Machine-learning estimates, not calculations

wurtzite GaN, nearest-neighbor pair of P on the N site and a Mo_Ga substitution; estimated HSE06; binding energy (positive if they attract) (between neutral defects): 0.45 eV
Hf0.5Zr0.5O2 in hafnia's polar orthorhombic form, with Hf and Zr in alternate (001) planes, interstitial Fe and La substituting for Hf side by side; ML-estimated HSE06; binding energy with the Fermi level at the host's own trapped hole's level: 0.28 eV
α-Al2O3, first-neighbour pair formed by Cr at an interstitial site and Ag on the Al sublattice; estimated HSE06; binding energy (Fermi level at mid-gap): 1.87 eV
silicon, first-neighbour pair formed by the N_i defect and the F_Si substitutional defect; ML-HSE06; pair binding energy (F_Si(0) + N_i(0) → F_Si–N_i(0)): 2.89 eV
monoclinic HfO2, interstitial Fe next to interstitial Fe; surrogate HSE06; binding energy at E_F = mid-gap: 0.1 eV
α-quartz SiO2, Y on Si's site next to interstitial O; surrogate HSE06; binding energy of the complex formed via Y_Si(0) + O_i(0) → Y_Si–O_i(0): 1.9 eV
zinc-blende GaAs, substitutional B on the Ga sublattice next to Na substituting for Ga; surrogate HSE06; binding energy (positive if they attract) (B_Ga(0) + Na_Ga(0) → B_Ga–Na_Ga(0)): 0.36 eV
wurtzite AlN (space group P63mc), 1NN complex of Mg occupying one Al site with the Mn_Al substitutional defect; surrogate HSE06; fixed-charge binding energy for Mg_Al(-1) + Mn_Al(-1) → Mg_Al–Mn_Al(-2): -0.56 eV
4H-SiC (space group P63mc), Y_C-O_i complex; ML-predicted HSE06; binding energy of the -3 complex: 0.14 eV
rutile SnO2, complex of substitutional Sb on the Sn sublattice and Si substituting for Sn; surrogate HSE06; binding energy (positive if they attract) (Fermi level at mid-gap): 0.11 eV
C-type Y2O3, As on Y's site next to Hf on Y's site; ML-estimated HSE06; binding energy when E_F lies at the conduction band's bottom: 0.75 eV
orthorhombic Si2N2O, Se in place of one N atom beside substitutional S on the N sublattice; estimated HSE06; binding energy, neutral complex from neutral partners: 1.89 eV
bulk 2H-MoS2, Ti substituting for Mo next to Nb on the Mo sublattice; ML-predicted HSE06; equilibrium binding energy at the valence band's top: -0.05 eV
monoclinic ZrO2 (space group P21/c), nearest-neighbour pair of an interstitial Cr atom and a single F atom replacing O; ML-predicted HSE06; binding energy (Fermi level at the conduction band's bottom): 0.54 eV
tetragonal SrTiO3, Ga on Sr's site next to Se on O's site; ML-predicted HSE06; binding energy of the +3 complex: 0.71 eV
bixbyite In2O3 (space group Ia-3), Be_In-Na_i pair; estimated HSE06; binding energy (attraction positive) for Be_In(0) + Na_i(+1) → Be_In–Na_i(+1): 0.58 eV
quartz-type GeO2, nearest-neighbor pair of sulfur replacing an oxygen atom and a calcium atom occupying a germanium site; surrogate HSE06; binding energy associated with Ca_Ge(+1) + S_O(+2) → Ca_Ge–S_O(+3): 4.62 eV
MgO (space group Fm-3m), interstitial C beside Y in place of one Mg atom; surrogate HSE06; charge-neutral pair binding energy: 2.77 eV
wurtzite ZnO (space group P63mc), substitutional Li on the Zn site with one Mn atom in place of a host Zn atom as its nearest neighbour; ML-HSE06; binding energy evaluated at the valence band's top: 1.13 eV
diamond-cubic Ge (space group Fd-3m), nearest-neighbor pair of an extra, interstitial nitrogen atom and tin in place of one germanium atom; ML-HSE06; binding energy for Sn_Ge(0) + N_i(-1) → Sn_Ge–N_i(-1): 0.08 eV